Surrogate-model predictions

We ran ML-predicted r²SCAN+rVV10 on P63/mmc Pt2Si3(0001) on top of R-3m RbLaO2(0001) (remark: this method failed a lab check: work of separation) and found that its interface separation energy is 0.46 J m⁻².

When P63mc MoN(11-20) on I4/mcm Pt3Ge(101) is calculated with ML-predicted r²SCAN+rVV10, the interface separation energy is 3.21 J m⁻².

When P63/mmc WB2(0001) on F-43m InAs(111)A is calculated with ML-predicted r²SCAN+rVV10 (remark: this method failed a lab check: work of separation), the interface separation energy is 2.89 J m⁻².

When Pnma ZrPtGe(100) on top of I41/amd YSi2(001) is calculated with ML-predicted r²SCAN+rVV10, the interface separation energy is 3.27 J m⁻².